Predictions of a model fitted to DFT for known or invented materials.

With ML-r²SCAN, we obtain for Pr(CH3ON)2(HCO2)3 (C2) a maximum phonon frequency of 3534 cm^-1.
With ML-r2SCAN+rVV10 with HSE06 band edges, we obtain for a ZrSi$_2$(001)/ScF$_3$(110) stack, fit 3 (remark: this method failed a lab check) a p-type barrier height of 6.8 eV.
With ML-r2SCAN+rVV10, we obtain for SrZn$_2$As$_2$ (P$\bar{3}$m1, trigonal) an in-plane (ab) electron effective mass of 0.13 m_e.
Calculations on Ba$_2$H$_2$Se (I4/mmm, tetragonal) with ML-r2SCAN+rVV10 shifted to the HSE06 gap yield a long-wavelength birefringence of 0.018.
Calculations on La4As3Se (I4/mmm) with ML-r2SCAN+rVV10 yield a Debye temperature of 289 K.
Calculations on Nb2MoO7 (P1) with ML-r2SCAN+rVV10 yield an unscreened plasma energy of the conduction electrons of 1.3 eV.
With ML-r2SCAN with spin–orbit coupling, we obtain for Ac$_3$BiS$_3$ (R3c, rhombohedral) a spin-orbit-induced spin splitting in the valence band of 1.4 meV.
With ML-r²SCAN, we obtain for KRbHfIn$_2$TeO$_9$ (P$\bar{1}$, triclinic) a VB1–VB2 splitting of 0.02 eV.
Calculations on magnesium thiogallate (MgGa$_2$S$_4$) (P$\bar{4}$2m, tetragonal) with ML-r2SCAN+rVV10 yield a m$_e$* (DOS) of 0.27 m_e.
With ML-r2SCAN, against HSE06's band edges, we obtain for a vanadium substitutional on Nb in lutetium niobate (LuNbO$_4$) (C2/c, monoclinic) an energy separation between the deepest defect level and the nearest band edge of 1.7 eV.
With ML-r2SCAN+rVV10, we obtain for Ga4SiSe4 (Cc) an elastic tensor component C$_{11}$ of 83 GPa.
Calculations on Al$_2$AuZn (P4/mmm, tetragonal) with ML-r²SCAN yield a reflectivity at 450 nm of 75 %.
With ML-r2SCAN+rVV10, we obtain for C$_{10}$K$_2$S$_4$O$_8$Pb$_3$ (C2/c, monoclinic) an elastic tensor component C$_{13}$ of 15 GPa.
Calculations on CuSe$_3$Br$_2$O$_3$ (P$\bar{1}$, triclinic) with ML-r2SCAN+rVV10 and r2SCAN yield a hole Fröhlich parameter α$_h$ of 4.
With ML-r2SCAN+rVV10 shifted to the HSE06 gap, we obtain for C$_{12}$H$_{10}$ClIO$_2$ (P$\bar{1}$, triclinic) a photon energy at which the direct absorption coefficient reaches 1 μm⁻¹ of 3.9 eV.
Calculations on Sr$_7$Hf(BO$_3$)$_6$ (R$\bar{3}$, rhombohedral) with ML-r²SCAN yield an average LO phonon energy of 51 meV.
Calculations on ScLiZnC (P$\bar{6}$m2, hexagonal) with ML-r²SCAN yield a reflectivity at 550 nm of 50 %.
Calculations on AuRhAgPt (Pmmm) with ML-r²SCAN yield an elastic tensor component C$_{33}$ of 233 GPa.
With ML-r²SCAN, we obtain for YIrRhP$_2$ (I$\bar{4}$m2, tetragonal) a ρ$_0$ × λ of 18 ×10⁻¹⁶ Ω m².
Calculations on Ti$_2$Ta$_2$In (I4/mmm, tetragonal) with ML-r²SCAN yield a minimum plasma frequency of 2.1 eV.
Calculations on RhCo2Mg (R3m) with ML-r²SCAN yield a volume-normalised absorption cross-section of a small spherical particle in water over 400–700 nm of 15 μm²/μm³.
With ML-r²SCAN, we obtain for Ca4TmTc6Ru2Au2 (No. 38) an interband ε$_2$ at 1.25 eV of 40.
With ML-r²SCAN, we obtain for SrLa$_2$VO$_6$ (P2$_1$/c, monoclinic) a predicted V(∂E$_g$^dir/∂V) of 0.8 eV.
With ML-r2SCAN+rVV10, we obtain for HgPb$_2$Br$_6$ (C2/m, monoclinic) an energy offset of the second conduction band from the first of 0.9 eV.
With ML-r2SCAN+rVV10, we obtain for ordered In$_{0.2}$Ga$_{0.8}$Sb (Imm2, orthorhombic) (calculated at 300 K) a median group velocity v$_g$ of the heat carriers of 2.1 km/s.
Calculations on Ca$_5$As$_6$ (Cmmm, orthorhombic) with ML-r²SCAN yield an interband ε$_2$ at 1.5 eV of 8.
With ML-r2SCAN+rVV10, we obtain for CaAg4Sb2 (R-3m) a reflectivity at 633 nm of 53 %.
Calculations on Ta$_2$Nb$_3$Rh (P4/mmm, tetragonal) with ML-r²SCAN yield an interband ε$_2$ at 3 eV of 16.
Calculations on BaYLiTe$_2$S (Cmcm, orthorhombic) with ML-r2SCAN+rVV10 yield a Debye temperature of 261 K.
With ML-r2SCAN+U, we obtain for SrMnF$_4$ (C2/c, monoclinic) (calculated at 300 K) a wavenumber below which vibrational modes carry 50% of the heat current of 53 cm^-1.
Calculations on the interface of Mg$_{0.1875}$Zn$_{0.8125}$O with Mg$_{0.25}$Cd$_{0.0625}$Zn$_{0.6875}$O on CdO(10$\bar{1}$0) with ML-HSE06 with spin–orbit coupling yield a predicted band gap of Mg$_{0.1875}$Zn$_{0.8125}$O of 1.5 eV.
With ML-r²SCAN, we obtain for Sc$_5$Ge$_4$Se (I4/m, tetragonal) an elastic tensor component C$_{33}$ of 161 GPa.